Approximate values: calculated results with some random noise added.

Based on approximate HSE06, the (0/2-) level relative to the valence band maximum for the hydrogen-lanthanum pair (H_i–La_Hf) in ordered Hf0.5Zr0.5O2 (Pc, No. 7, an ordered alloy) is estimated at 3.82 eV.
With the approximate r2SCAN functional, the conduction band discontinuity ΔE_c (positive if higher in InAs) for the interface of InAs on GaSb(001) works out to -0.64 eV.
With the approximate r2SCAN+rVV10 with HSE06 band edges functional, the valence band discontinuity ΔE_v (positive if higher in the film) for ScAl3N4(010) [wurtzite (11-20)]/Ge(110) works out to about -2.90 eV.
Our approximate r2SCAN estimate of the solute-vacancy binding energy (positive = attractive) for diffusion of aluminum-site silicon via aluminum vacancies in fcc aluminum (Fm-3m, No. 225) is about 0.1 eV.
For Al on Ti's site next to Mg on Ti's site in tetragonal SrTiO3 (I4/mcm) (remark: sensitive to the host's soft mode; the perfect host can distort, which the reference lacks), the metastable (2-/3-) level's depth below the conduction band minimum at the approximate HSE06 level of theory is 2.7 eV.
Q: What is the approximate r2SCAN+rVV10 with HSE06 band edges hole injection barrier for 1L-HfS2 supported on NiSi2(111) (remark: this method failed a lab check: a barrier's change between two contacts, against spectra)? A: 2.00 eV.
Property: conduction band discontinuity ΔE_c (positive if higher in the second layer); system: the LaLuO3/BaZr0.75Sn0.25O3 heterojunction on LaLuO3(001) (remark: this method failed a lab check: barrier for electrons); approximate dielectric-dependent hybrid + SOC value: about -1.7 eV.
If approximate PBE0 is used for the vacancy-gallium pair (V_Al–Ga_Al) in w-aluminum nitride (remark: Ga_Al–v_Al can rearrange into a lower defect; v_Al can rearrange into a lower defect), the resulting E_bind for Ga_Al^{0} + V_Al^{3-} -> (Ga_Al–V_Al)^{3-} (energy released on pairing) is 0.23 eV.
For reference, the approximate r2SCAN with HSE06 band edges hole injection barrier for NiSb2 on InAlP2(001) (remark: this method failed its lab check) is 1.2 eV.
[approximate HSE06 + SOC] The valence band discontinuity ΔE_v (positive if higher in the first layer) for the HgZnTe (Hg fraction 0.375)/MgSeTe (Te fraction 0.5625) heterojunction on MgS0.25Te0.75(001) is 1.07 eV.
